ML estimates:

ML-r2SCAN meta-GGA predicts that a (02-21)-oriented surface of Mg2CoNi3 in R-3m, No. 166 has a workfunction of 4.08 eV.
ML-r2SCAN+rVV10 predicts that WO2(100) covered by Fe(110) (remark: this method failed a lab check) has a work of interfacial separation per unit area of 2.56 J/m^2.
ML-r2SCAN+rVV10 with HSE06 band edges predicts that the MAX-phase Ti2GaN(0001)/tetragonal NaMgAs(001) contact, coincidence cell 2 (remark: this method failed a lab check) has a φBn of 0.04 eV.
ML-r2SCAN+U gives CsIn2SnI6 in P1, No. 1 a predicted bandgap energy of 1.23 eV.
ML-r2SCAN+rVV10 gives monolayer α-In2Se3 (octahedral In down) on Ta2Se an unrelaxed W_sep of 0.41 J/m^2.
ML-r2SCAN meta-GGA predicts that SnAuF5 in P-1, No. 2 (remark: without LO-TO splitting) has a highest optical phonon frequency at Γ of 615 cm-1.
ML-r2SCAN meta-GGA gives a (213)-oriented surface of Zr7In10IrPd16 in I4/mmm, No. 139 a workfunction of 4.22 eV.
ML-r2SCAN with HSE06 band edges gives an Y-on-S antisite (Y_S) in Y2S6O21 in P-1, No. 2 (under the most favorable growth conditions for the defect) (remark: further charges may be stable) a ΔHf (EF = E_VBM + Eg/2) of 3.19 eV.
ML-r2SCAN meta-GGA predicts that Na2ZnBi4Ge in Cc, No. 9 has a shear modulus of 11.1 GPa.
ML-RPBE gives a (001)-oriented surface of Ac5ZrTe4 in I4/m, No. 87 an E_ads of OH (RPBE) of -1.69 eV.
ML-HSE06 hybrid DFT gives a vacancy on the O sublattice (V_O) in ordered Mg0.5Cd0.5O in Pmc21, No. 26 (remark: further charges may be stable) an acceptor level (0/1−) above Ev of 3.30 eV.
ML-r2SCAN+rVV10 predicts that a-Ca0.64Al0.36OxNy (N/(N+O) = 0.47) (remark: a learned potential made the glass) has a formation energy relative to the pure elements of -2.15 eV/atom.
ML-r2SCAN+U+rVV10 gives a (101)-oriented surface of ZnY8O4F4·4H2O in P-1, No. 2 (from the bulk band edges) an ionization potential of 4.86 eV.
ML-r2SCAN+rVV10 with HSE06 band edges predicts that TeO2(100) covered by Rh(111) has a φBn of 2.10 eV.
ML-r2SCAN+rVV10 gives Fm-3m HoS(100) on I41/a BaMoO4(001) (remark: this method failed a lab check) an interface separation energy of 1.14 J/m^2.
an ML model of a learned potential predicts that amorphous Ra26Si9Ga8Se57 has a mass density of 4.58 g/cm^3.
ML-r2SCAN with HSE06 band edges predicts that La on O's site in MgCO3 in R-3c (remark: further charges may be stable) has a donor level (1+/0) above Ev of 4.21 eV.
ML-r2SCAN meta-GGA predicts that a (100)-oriented surface of NpAu2Si2 in I4/mmm, No. 139 has a workfunction of 4.26 eV.
ML-r2SCAN+rVV10 predicts that single-layer SnO on a Nb(110) electrode has an unrelaxed W_sep of 1.57 J/m^2.
ML-r2SCAN meta-GGA predicts that a (110)-oriented surface of BaAgGaSn2 in I4mm, No. 107 has a surface energy of 0.63 J/m^2.
ML-r2SCAN meta-GGA predicts that Mg14HfSb in Amm2, No. 38 has a formation energy from the elements of -0.01 eV/atom.
ML-r2SCAN+rVV10 gives a-ZnO-WO3-ZrO2-Al2O3 (23.3 mol% WO3, 18 mol% ZrO2 and 5.8 mol% Al2O3, balance ZnO) (remark: a learned potential made the glass) a formation energy relative to the pure elements of -2.36 eV/atom.
ML-r2SCAN+U on a learned potential's paths gives Br diffusion via vacancies in NiIBr in Cm, No. 8 (ion charge: -1, path: the easiest) an activation barrier for hopping of 1.06 eV.
ML-HSE06 hybrid DFT gives substitutional Mo on the Tc site (Mo_Tc) in RbTcO4 in I41/a, No. 88 (remark: further charges may be stable) a donor level (1+/0) above Ev of 1.77 eV.